Machine-learning estimates, not calculations

1. HfO2 (space group Pca21), C on O's site next to interstitial Cr: ML-HSE association energy for C_O[2-] + Cr_i[2-] -> (C_O–Cr_i)[4-] (isolated defects minus complex) 0 eV